Estimated by a model fitted to DFT

estimated r2SCAN+rVV10 run on Zr(0001) on Ga2O3(010) (β-gallia structure) (remark: this method failed a lab check: a work of adhesion's change between two substrates) finished: work of separation = 4.22 J/m^2
estimated r2SCAN+rVV10 run on CuAu3(111) on a MgBr2(0001) substrate (remark: this method failed a lab check: work of separation) finished: work of separation = 0.32 J/m^2
estimated r2SCAN+rVV10 run on Mo3Ga(100) on a CuBS2(101) substrate (remark: this method failed a lab check: work of separation) finished: work of separation = 2.75 J/m^2
estimated r2SCAN+rVV10 run on CaAg(111) on a MnAl(001) substrate finished: work of separation = 2.09 J/m^2
estimated r2SCAN+rVV10 run on Mo3Ga(100) on a NiF2(100) substrate (remark: this method failed a lab check: work of separation) finished: work of separation = 1.04 J/m^2
estimated r2SCAN+rVV10 run on Li(110) on a LiGa(110) substrate finished: work of separation = 1.36 J/m^2
estimated r2SCAN+rVV10 run on cubic La(110) on a Na(110) substrate finished: work of separation = 0.85 J/m^2
estimated r2SCAN+rVV10 run on Pt3Sn(111) on a SrO(001) (rock salt type) substrate (remark: this method failed a lab check: a work of adhesion's change between two substrates) finished: work of separation = 1.05 J/m^2
estimated r2SCAN+rVV10 run on AgInS2(101) on a HgCdTe2(100) [zincblende (110)] substrate finished: work of separation = 0.58 J/m^2
estimated r2SCAN+rVV10 run on Fm-3m ScSb(100) on Cmcm YGe3(001) finished: work of separation = 1.08 J/m^2
estimated r2SCAN+rVV10 run on Cr2O3(01-12) on a hexagonal GaN(11-20) substrate finished: work of separation = 3.11 J/m^2
estimated r2SCAN+rVV10 run on Ni3Sn4(001) on a HfSi2(021) substrate finished: work of separation = 2.03 J/m^2
estimated r2SCAN+rVV10 run on Fd-3m HfW2(111) on Pa-3 PdSb2(111) finished: work of separation = 4.33 J/m^2
estimated r2SCAN+rVV10 run on I4/mcm Zr2Ni(110) on Pm-3m YZn(111) finished: work of separation = 3.7 J/m^2
estimated r2SCAN+rVV10 run on Tl(10-11) on a Cu(111) substrate finished: work of separation = 1.77 J/m^2
estimated r2SCAN+rVV10 run on YGe3(010) on a TiAl(001) substrate finished: work of separation = 5.34 J/m^2